Output of a DFT surrogate for real and hypothetical materials (not first-principles results)

ML-r2SCAN+rVV10 predicts that Cu(001) on top of SrVO3(110) (cubic perovskite type) (remark: this method failed a lab check) has an interface separation energy of 1.14 J m-2.
ML-HSE gives germanium on the phosphorus site (Ge_P) in ReSi3P3 (Pm) (remark: further charges may be stable) a (0/-1) defect level above the top of the valence band of 0.08 eV.
ML-r2SCAN+rVV10 gives AgRuS3 (P3m1) a ħω_p of 2.46 eV.
ML-r²SCAN gives Na2CaSc3Ag9O11 (P2/c) (at 300 K) an isotopically pure lattice thermal conductivity of 3.16 W m-1 K-1.
ML-r2SCAN+rVV10 with HSE06 band edges gives P42/mnm MgF2(101) on P63/mmc MoSe2(0001) a valence band offset (film relative to the substrate) of -5.10 eV.
ML-r²SCAN predicts that the (112) surface of Gd8Hf8O27 (P-4m2) has a VBM depth below vacuum of 3.39 eV.
ML-r²SCAN gives Rh14AlSn (P4/mmm) a B_0 of 253 GPa.
ML-r²SCAN predicts that ZnGeO2 (P212121) has a high-frequency dielectric constant ε_∞ of 4.50.
ML-r2SCAN+rVV10 predicts that BaY2Te4 (F-43m) (remark: without LO-TO splitting) has a maximum zone-center phonon frequency (no LO-TO splitting) of 169 cm⁻¹.
ML-r²SCAN predicts that NaIn2AgW4S8O8 (P-1) has a ΔE_f of -1.42 eV per atom.
ML-r²SCAN predicts that the (1 1 1) Sc2SnZn surface (Fm-3m) has a work function of 3.73 eV.
ML-r²SCAN predicts that CaEu2Ag3Bi6 (P312) has a room-temperature resistivity of 68 μΩ·cm.
ML-r2SCAN+rVV10 gives a dilute Mn dopant in black arsenic an enthalpy of solution from the pure element of 0.40 eV.
ML-r2SCAN with HSE06 band edges gives chlorine on the sulfur site (Cl_S) in tetragonal aluminium sulfide (remark: further charges may be stable) a (0/-1) defect level above the top of the valence band of 2.76 eV.
ML-HSE gives ScMn3Bi2As3O15 (C2/m) (remark: without LO-TO splitting) a maximum zone-center phonon frequency (no LO-TO splitting) of 868 cm⁻¹.
ML-r²SCAN predicts that Sr3Mg2Au9 (Immm) has a ħω_p of 4.42 eV.
ML-r²SCAN gives RaRu2O6 (P-31m) (at 300 K) an isotopically pure lattice thermal conductivity of 5.8 W m-1 K-1.
ML-r2SCAN+U+rVV10 and HSE06 gives RbV2CrIn3F13 (R-3c) a static dielectric constant κ of 14.2.
ML-r²SCAN gives MgZnSO (I-42d) a ΔE_f of -1.78 eV per atom.
ML-r²SCAN gives GdMn7O12 (Im-3) a predicted band gap of 0.00 eV.
ML-r2SCAN+rVV10 predicts that a-Zn0.6Bi0.4O1.2 (remark: a learned potential made the glass) has an energy of formation of -1.39 eV per atom.
ML-r²SCAN predicts that Y3Ni2Ag (P4/mmm) has a predicted band gap of 0.00 eV.
an ML model of a learned potential predicts that a-S32Sb34Se16Si18 has a dens. of 3.69 g cm⁻³.
ML-r²SCAN predicts that the (3 1 1) NbTaIr2 surface (Cmcm) has a work function of 4.49 eV.